Surrogate-model predictions for materials that may not exist.

silicon calcium phosphorus oxide glass (Ca/(Si+Ca+P) = 0.22, P/(Si+Ca+P) = 0.07)
functional: ML-r2SCAN+rVV10
remark: a learned potential made the glass
per-atom formation energy: -3.0 eV per atom

amorphous Sn41In32Sb27 oxide
functional: ML-r2SCAN+rVV10
remark: a learned potential made the glass
per-atom formation energy: -1.7 eV per atom

amorphous Co45P28Y18Si9
functional: ML-r²SCAN
remark: a learned potential made the glass
per-atom formation energy: -0.7 eV per atom

amorphous Ir83B8Sr9
functional: ML-r²SCAN
remark: a learned potential made the glass
per-atom formation energy: 0.0 eV per atom

silicon barium germanium boron oxide glass (Ba/(Si+Ba+Ge+B) = 0.36, Ge/(Si+Ba+Ge+B) = 0.15, B/(Si+Ba+Ge+B) = 0.06)
functional: ML-r2SCAN+rVV10
remark: a learned potential made the glass
per-atom formation energy: -2.9 eV per atom

amorphous Si38Ti35Ge27 oxide
functional: ML-r2SCAN+rVV10
remark: a learned potential made the glass
per-atom formation energy: -2.7 eV per atom

amorphous Sb72Ga19Te9 oxide
functional: ML-r2SCAN+rVV10
remark: a learned potential made the glass
per-atom formation energy: -1.5 eV per atom

titanium lutetium oxide glass (Ti0.85Lu0.15O1.925)
functional: ML-r2SCAN+rVV10
remark: a learned potential made the glass
per-atom formation energy: -3.4 eV per atom

amorphous Zn64Mo36 oxynitride with 16% N
functional: ML-r2SCAN+rVV10
remark: a learned potential made the glass
per-atom formation energy: -1.8 eV per atom

IGZO glass (In:Zn:Ga = 56:26:18)
functional: ML-r2SCAN+rVV10
remark: a learned potential made the glass
per-atom formation energy: -1.8 eV per atom

Te-As-Ge-Sb glass (36 at.% As, 15 at.% Ge and 10 at.% Sb, balance Te)
functional: ML-r2SCAN+rVV10
remark: a learned potential made the glass
per-atom formation energy: 0.1 eV per atom

amorphous niobium lanthanum oxynitride (Nb₀.₈₉La₀.₁₁O₁.₁₄₆N₀.₈₃)
functional: ML-r2SCAN+rVV10
remark: a learned potential made the glass
per-atom formation energy: -2.2 eV per atom